Machine-learning estimates, not calculations

{"formula": "MgO", "sg": "Fm-3m", "case": "Sb on Mg's site next to Se on O's site", "xc": "estimated HSE06 hybrid DFT", "pairing energy (positive if bound) for Fermi energy at the valence band edge [eV]": -1.57}
{"formula": "beta-Ga2O3", "sg": "C2/m", "case": "Fe on Ga's site next to Ta on Ga's site", "xc": "ML-estimated HSE06 hybrid DFT", "pairing energy (positive if bound) for (Fe(Ga)–Ta(Ga))[0] formed from Fe(Ga)[1-] + Ta(Ga)[1+] [eV]": 0.66}
{"formula": "theta-Al2O3", "case": "Ta-vacancy pair (TaAl–VAl)", "xc": "ML-estimated HSE06 hybrid DFT", "pairing energy (positive if bound) for (Ta(Al)–V(Al))[0] formed from Ta(Al)[2+] + V(Al)[2-] [eV]": 2.36}
{"formula": "alpha-quartz SiO2", "sg": "P3221", "case": "Be on Si's site next to C on Si's site", "xc": "ML-HSE06 hybrid DFT", "pairing energy (positive if bound) for (Be(Si)–C(Si))[2-] formed from Be(Si)[2-] + C(Si)[0] [eV]": 0.34}
{"formula": "monoclinic HfO2", "case": "P-Ta pair (PO–TaHf)", "xc": "surrogate HSE06 hybrid DFT", "pairing energy (positive if bound) for (P(O)–Ta(Hf))[2+] formed from P(O)[1+] + Ta(Hf)[1+] [eV]": 0.14}
{"formula": "monoclinic ZrO2", "sg": "P21/c", "case": "Sn on Zr's site next to Ti on Zr's site", "xc": "ML-predicted HSE06 hybrid DFT", "pairing energy (positive if bound) for (Sn(Zr)–Ti(Zr))[3-] formed from Sn(Zr)[2-] + Ti(Zr)[1-] [eV]": -0.14}
{"formula": "zinc-blende SiC", "case": "P-F pair (P(Si)–F(i))", "xc": "estimated HSE06 hybrid DFT", "pairing energy (positive if bound) for (P(Si)–F(i))[2+] formed from P(Si)[1+] + F(i)[1+] [eV]": -0.38}
{"formula": "B4 ZnO", "case": "Cl-O pair (Cl(O)–O(i))", "xc": "estimated HSE06 hybrid DFT", "pairing energy (positive if bound) for Fermi energy at the conduction band edge [eV]": -0.12}
{"formula": "BN", "sg": "F-43m", "case": "Sr on B's site next to Ti on B's site", "xc": "ML-predicted HSE06 hybrid DFT", "pairing energy (positive if bound) for neutral pair from neutral constituents [eV]": 3.58}
{"formula": "c-Si", "case": "Ag-In pair (AgSi–InSi)", "xc": "estimated HSE06 hybrid DFT", "pairing energy (positive if bound) for Fermi energy at mid-gap [eV]": 0.97}
{"formula": "wurtzite GaN", "case": "F-Hf pair (FN–HfGa)", "xc": "surrogate HSE06 hybrid DFT", "pairing energy (positive if bound) for Fermi energy at the conduction band edge [eV]": 0.52}
{"formula": "cubic Sc2O3", "case": "Hf-Mg pair (HfSc–MgSc)", "xc": "ML-predicted HSE06 hybrid DFT", "pairing energy (positive if bound) for neutral pair from neutral constituents [eV]": 4.9}
{"formula": "2H-WSe2", "case": "vacancy-C pair (V(W)–C(i))", "xc": "ML-predicted HSE06 hybrid DFT", "pairing energy (positive if bound) for (V(W)–C(i))[1-] formed from V(W)[2-] + C(i)[1+] [eV]": 3.29}
{"formula": "zinc-blende GaP", "case": "Zr-Mn pair (Zr(Ga)–Mn(i))", "xc": "ML-HSE06 hybrid DFT", "pairing energy (positive if bound) for neutral pair from neutral constituents [eV]": 0.76}
{"formula": "CuAu-I ordered InGaAs2", "sg": "P-4m2", "case": "Al on In's site next to In on As's site, an ordered alloy", "xc": "surrogate HSE06 hybrid DFT", "pairing energy (positive if bound) for (Al(In)–In(As))[0] formed from Al(In)[0] + In(As)[0] [eV]": 0.29}
{"formula": "bixbyite In2O3", "sg": "Ia-3", "case": "Ga on In's site next to interstitial Li", "xc": "surrogate HSE06 hybrid DFT", "pairing energy (positive if bound) for (Ga(In)–Li(i))[1+] formed from Ga(In)[0] + Li(i)[1+] [eV]": 0.21}